Approximate values from a learned model for possibly hypothetical materials (not first-principles results)

According to ML-r²SCAN+U, Fe$_2$CaTiO$_6$ (space group P4/mmm) (300 K) has an isochoric heat capacity of 3.0 MJ/(m³ K). At the ML-r²SCAN level, Y$_2$Pb$_2$O$_7$ (space group Fd$\bar{3}$m) (300 K) shows an isochoric heat capacity of 2.4 MJ/(m³ K).